Re(0001) on CeO2(110) (fluorite structure) was studied in ML-r2SCAN+rVV10 (remark: this method failed a lab check), where its reversible work per unit area to separate the interface into two free surfaces equals 1.9 J m-2.

tetragonal BaGa$_2$ZrN$_4$ (I-42m) was studied in ML-r²SCAN, where its ΔH$_f$ equals -0.9 eV atom⁻¹.